Learned estimates of DFT results (not simulated directly).

ML-DD-r2SCANH with spin-orbit coupling gives KCd6ScS8 in P-3m1 an excess of the least direct gap over the band gap by DD-r2SCANH of 0.00 eV.
ML-DD-r2SCANH with spin-orbit coupling gives K<sub>3</sub>SbSe<sub>4</sub> in No. 62 an excess of the least direct gap over the band gap by DD-r2SCANH of 0.01 eV.